Estimates, from a fitted model

Table. ML-estimated stiffness coefficient C12 [GPa].
Fm-3m Ag0.82Au0.18 | 99
KSrF3 | 21.8
Yb2Sn2S7 | 32.9
Zn3Ni2As | 86
P63/mmc Zn2Sn | 43.0
TbAgSn | 62
Nb1.81Co1.19 | 142
Mn3Ga2(SiO4)3 | 115
Sr0.8Ba0.2 | 9.6
Zn0.2Cd0.8O2 | 89
RuEuCu2 | 72
Zn2PdO4 | 126
CuCo2B2C | 142
Gd0.85Er0.15Cd | 39.2
Ca2.99Mg0.01Fe1.96Al0.04Ge3O12 | 88
Na0.98K0.02Br | 10.2